amorphous As-Si-Ga (24 at.% Si and 24 at.% Ga, balance As) | ML-r2SCAN+rVV10 (remark: a learned potential made the glass) | ΔEf -0.15 eV/atom
Be1 Cd1 Te2 [I-42d, #122], Li incorporated on the Cd sublattice | ML-DD-RSH-CAM (remark: further charges may be stable) | charge-state transition level (0/−) referenced to the VBM 0.09 eV
amorphous Hf-La-Sc-O (cation ratio Hf:La:Sc = 74:19:7) | ML-r2SCAN with HSE06's shift (remark: a learned potential made the glass; this method failed a lab check) | predicted Tauc gap energy ET 5.51 eV
ScIn8Ge6Pd [C2/m] | ML-DFT (r2SCAN) | formation energy -0.12 eV/atom
GaP0.4375As0.5625/Ge0.75Si0.25 heterojunction (substrate: GaAs(110)) | ML-HSE06 + SOC (remark: this method failed a lab check) | valence band offset (GaAs0.5625P0.4375 relative to Si0.25Ge0.75) -0.54 eV
LaOs2 in contact with InGaAs2(110) | ML-DFT (r2SCAN) | interfacial energy -1.13 J/m²
Bi1 O3 V1 [R3c, #161], neutral vacancy on the vanadium sublattice, μ_V at the V-rich limit | ML-DFT (r2SCAN) | defect formation energy 4.77 eV
Al1 Ge1 Mn1 O5 [Pnma, #62] | ML-r2SCAN+U and HSE06 | static dielectric constant ε0 7.8
Ba15 O17 Ti1 [Pmm2, #25], T/K = 300 | ML-r2SCAN+rVV10 | κL (isotopically pure) 1.52 W m-1 K-1
In4 Pb7 Te13 [P-1, #2], temperature: 300 | ML-r2SCAN+rVV10 | r2SCAN-BTE orientationally averaged lattice thermal conductivity at 300 K in the isotopically pure limit 0.41 W m-1 K-1
Pb7BeGe12O32 [Cm] | ML-HSE06+D3 | predicted band gap Eg 3.76 eV
Pt(111)/Sr2TiO4(001) (K2NiF4 structure) interface | ML-r2SCAN+rVV10 (remark: this method failed a lab check) | W_sep 1.18 J/m²
Br1 Na1 O3 [P213, #198] | ML-DFT (r2SCAN) | ion-clamped dielectric constant 2.65
Au3Ta on amorphous HfSiO4 | ML-DFT (r2SCAN) (remark: a learned potential made the glass; this method failed a lab check) | effective work function 4.65 eV
amorphous Ga12Sb5Se46S37 | ML-hybrid DFT (HSE06) (remark: a learned potential made the glass) | predicted Eg (without band tails) 1.85 eV
amorphous Te-Sb-Ge-As (9 at.% Sb, 7 at.% Ge and 7 at.% As, balance Te) | ML-hybrid DFT (HSE06) (remark: a learned potential made the glass) | predicted Eg (without band tails) 1.17 eV
Cs4 O8 Ti3 [P-3m1, #164] | ML-DFT (r2SCAN) | predicted band gap Eg 4.25 eV
Cr1 P1 Ru1 [P-62m, #189], Cr/Ru site exchange, charge: 0 | ML-DFT (r2SCAN) | site-exchange energy for two neighboring atoms 1.02 eV
amorphous Ga-Zn-Hf-Na-O (cation ratio Ga:Zn:Hf:Na = 49:22:15:14) | ML-r2SCAN+rVV10 (remark: a learned potential made the glass) | ΔEf -2.25 eV/atom
Ca2 Ga2 Te5 [P-3m1, #164] | ML-r2SCAN+rVV10 | r2SCAN-BTE orientationally averaged lattice thermal conductivity at 300 K in the isotopically pure limit 3.8 W m-1 K-1
N1 Ti3 Zn3 [Fd-3m, #227] | ML-r2SCAN+rVV10 | bulk modulus B0 157 GPa
trirutile MgSb2O6(100) with a cubic LaAlO3(110) overlayer | ML-r2SCAN+rVV10 with HSE06 band edges | valence band offset (LaAlO3 relative to MgSb2O6) 0.56 eV
chalcopyrite MgGeAs2(110) with a rhombohedral KSmS2(10-14) overlayer | ML-r2SCAN+rVV10 with HSE06 band edges (remark: 4f levels left out) | valence band offset (KSmS2 relative to MgGeAs2) -1.39 eV
Y2C on GaN(0001) | ML-DFT (r2SCAN) | interfacial energy -1.29 J/m²